ML estimates (not calculations)

## amorphous Si₀.₈Ba₀.₁₆Al₀.₀₄OxNy (N/(N+O) = 0.44)
ML-r2SCAN with HSE06's shift results
remark: a learned potential made the glass; this method failed a lab check
predicted Tauc gap energy ET: 4.95 eV